Approximate values: calculated results with some random noise added.

In this work, the CBO (film − the substrate) for a Na₂Te(111)/Mg₂Ge(111) junction at the approximate r²SCAN+rVV10 with HSE06 band edges level is 0.4 eV.
The energy of the lowest-lying structure found with net charge -2 and pair distance 3.84 Å, referenced to the closest pair for La on Hf's site next to N on O's site in monoclinic HfO2 (P21/c), according to approximate r²SCAN, is -0.22 eV.
Density functional theory with approximate HSE06 puts the binding energy Eb (> 0 is attractive) for EF at the CBM for Si on Ga's site next to a vacancy of Ga in β-Ga2O3 (C2/m) (remark: Si_Ga–v_Ga can rearrange into a lower defect; v_Ga can rearrange into a lower defect) at about 1.1 eV.
Checked the approximate r²SCAN unrelaxed interfacial separation energy per unit area for the a-ZrO₂–crystalline Rh₃Ti interface, with 4.5 O/nm² at the interface (remark: a learned potential made the glass) and got about 3.1 J/m2.
The approximate HSE06 metastable trap depth Ec − Et (0/−) for the H–H complex (Hᵢ–Hᵢ) in ordered Hf₀.₅Zr₀.₅O₂ (Pc, ordered alloy structure) is about 0.67 eV.
Using approximate r²SCAN+rVV10 with HSE06 band edges, we find that the CBO (top layer − the bottom layer) for monolayer GeH stacked on monolayer HfS₂ (remark: unreliable, as it has next to no gap) is 1.92 eV.
Note that the approximate r²SCAN+rVV10 W_sep for t-HfO₂(001) with a Ta(100) overlayer (remark: this method failed a lab check: work of separation) is about 2.39 J/m2.
The approximate r²SCAN+rVV10 with HSE06 band edges number for the VBO (bottom layer − the top layer) of monolayer PtS₂ stacked on monolayer MoTeSe (remark: this method failed a lab check: barrier for holes) is about 0.86 eV.
The approximate r²SCAN+rVV10 with HSE06 band edges number for the VBO (film − the substrate) of a trigonal GeO₂(101̄1)/YAlO₃(100) junction is about -0.07 eV.
With the approximate r²SCAN functional, the segregation energy at the most favorable site for Ca-doped Mo at 550 K works out to -2.0 eV.
Approximate r²SCAN (VASP, relaxed, k points: 4, spin orbit: False) predicts the n-SBH change for substitutional Sb on Si site 1 of plane 4, with 4 Si nearest neighbors, in sample 1 of an amorphous Ni₀.₅₀Si₀.₅₀ contact to Si to be -0.8 eV.
Q: What is the approximate r²SCAN migration barrier for 3D percolation for O diffusing interstitially in rock-salt TaC? A: about 1.05 eV.
Our approximate r²SCAN+rVV10 with HSE06 band edges estimate of the barrier height ΦBn for the Sb(0001)–ML MoSSe (Se side down) interface (remark: this method failed a lab check: a barrier's change between two contacts, against spectra) is 0.24 eV.
Result for an interfacial Ga_Ge or Ga_Si defect in the Ge/Si(111) heterostructure (at a coverage of 1.95 × 10¹⁴ atoms cm⁻²), approximate HSE06 level, partition energy ΔE_part (in Ge relative to in Si): -0.7 eV.
Entry for Mg migration by the vacancy mechanism in Mo (Im-3m, bcc, on Mo's site, paired with a vacancy of Mo): approximate r²SCAN vacancy–solute binding energy (positive values indicate attraction) = 0.17 eV.
According to approximate HSE06, the trap level Et − Ev (+/0) for a W monovacancy (V_W) in 2H-WSe₂ (P6₃/mmc) (remark: at or just beyond a band edge in HSE06) equals about 0.47 eV.
The approximate HSE06 ΔE_seg (Si₀.₅Ge₀.₅ bulk → interface) for P in place of Ge or Si at the interface of Si0.5Ge0.5 on Si(111) (1.95×10¹⁴ per cm²) (remark: the alloy is an ordered stand-in) is -0.1 eV.
